Surrogate-model predictions

Formula & Method & W$_{sep}$ [J m-2] \\
\hline
film of Rh$_2$P (111) (Fm$\bar{3}$m) on PdCu$_3$ (111) (Pm$\bar{3}$m) & ML-r²SCAN+rVV10 & 2.69 \\
film of Cu (100) (Fm$\bar{3}$m) on Zr$_3$Ge (100) (P4$_2$/n) & ML-r²SCAN+rVV10 & 3.4 \\